Estimated by a model fitted to DFT

At the ML-estimated HSE06 level, W on Hf's site next to W on Hf's site in monoclinic HfO2 (P21/c) shows a binding energy (positive if they attract) (W_Hf(-1) + W_Hf(0) → W_Hf–W_Hf(-1)) of 0.29 eV.
According to surrogate HSE06, the Fe_Zn-Si_Zn pair in zinc-blende ZnS has a defect-pair binding energy for Fe_Zn(0) + Si_Zn(+2) → Fe_Zn–Si_Zn(+2) of 0.21 eV.
According to ML-predicted HSE06, a complex of Ca on the Ce site and Y replacing a Ce atom in ceria (CeO2) (Fm-3m) has a binding energy (positive if they attract) (Ca_Ce(+1) + Y_Ce(-1) → Ca_Ce–Y_Ce(0)) of 0.75 eV.
At the ML-estimated HSE06 level, the V_O-Ni_i pair in α-quartz GeO2 shows a binding energy of the +2 complex of 1.1 eV.
According to surrogate HSE06, Au on interstitial sites in charge state +3 in SiO2 (α-quartz) has a long-range migration barrier of 0.66 eV.
At the ML-estimated r2SCAN level, O substituting Ti and migrating via a Ti vacancy in TiN (rock-salt) shows a migration barrier of 3.35 eV.
According to ML-r2SCAN, the Mo interstitial in the +3 charge state in TiO2 (rutile) has a diffusion barrier of 1.84 eV.
At the ML-predicted r2SCAN level, Ca_i(+2) in MoS2 (bulk 2H) shows a migration barrier of 1.4 eV.